Surrogate-model predictions

With ML-predicted r2SCAN+rVV10, we obtain for the Mo2C(101)/RbLuS2(0001) interface (remark: this method failed a lab check: work of separation) a work per unit area to separate the interface into two free surfaces of 0.4 J/m^2.